A fitted model's guesses for real and hypothetical materials (not calculations).

Q: What does ML-r²SCAN give for the (11-20) surface of Si3O3(PO4)2 (P31m)?
A: The ionization energy is 8.40 eV.

Task: estimate the ML-r²SCAN result for MnIn2O4(101) surface (C2/m).
Answer: ionization energy 4.73 eV

Task: estimate the ML-r2SCAN+rVV10 result for KSn2O3(0001) surface (R-3m).
Answer: ionization energy 2.92 eV

Q: What does ML-r2SCAN+rVV10 give for HoSc3O6(30-1) surface (P21/m) (remark: 4f levels left out)?
A: The ionization energy is 6.53 eV.